compound & symmetry & method & elastic constant (C13) [GPa] \\
\hline
triclinic TiAg$_2$BaO$_3$S & P1 & ML-r²SCAN+rVV10 & 49 \\
Sc6Mg5Ag & Cmmm & ML-r2SCAN & 51 \\
VCrGaCo4Ge & P4/mmm & ML-r2SCAN & 169 \\
orthorhombic GeO (germanium monoxide) & Pca2$_1$ & ML-r²SCAN+rVV10 & 13 \\
rhombohedral Al$_8$Pd$_6$Mg & R$\bar{3}$ & ML-r2SCAN & 79 \\
monoclinic WOF$_2$ & P2$_1$/c & ML-r2SCAN & 36 \\
rhombohedral Rh$_3$Mg$_2$Mn$_2$ & R$\bar{3}$m & ML-r2SCAN & 68 \\
orthorhombic ordered Sr$_{0.25}$Ca$_{0.75}$S & Cmmm & ML-r²SCAN+rVV10 & 37 \\
tetragonal GdSeF & P4/nmm & ML-r2SCAN & 66 \\
tetragonal AlPd$_4$Hf$_5$ & P4/mmm & ML-r2SCAN & 132 \\
hexagonal PtAlBa & P$\bar{6}$m2 & ML-r2SCAN & 36 \\
orthorhombic Ag$_2$CaSiS$_4$ & I222 & ML-r2SCAN & 40 \\
orthorhombic RuV$_2$B$_2$ & Cmmm & ML-r2SCAN & 187 \\
Nb6Co16Ge7 & P321 & ML-r2SCAN & 127 \\
triclinic CdAuSr$_2$F$_8$ & P$\bar{1}$ & ML-r2SCAN & 47 \\
trigonal WPd$_2$Ga$_4$CrHf$_5$ & P$\bar{3}$1m & ML-r2SCAN & 85 \\
Ca2GeF8 & C2/m & ML-r²SCAN+U & 51 \\
orthorhombic Ga$_2$Ni$_2$CoGe & Amm2 & ML-r2SCAN & 98 \\
trigonal NiCrSb$_2$ & P$\bar{3}$m1 & ML-r2SCAN & 64 \\
tetragonal PdRb$_3$H$_5$ & P4/mbm & ML-r2SCAN & 9 \\
hexagonal Ta$_6$ZrAs$_4$ & P$\bar{6}$m2 & ML-r2SCAN & 141 \\
monoclinic Ag$_4$Mg$_2$La$_3$ & C2/m & ML-r2SCAN & 37 \\
hexagonal HfLaGe$_3$ & P6$_3$/mmc & ML-r2SCAN & 52 \\
trigonal Cu$_4$FrS$_4$ & P$\bar{3}$m1 & ML-r2SCAN & 24 \\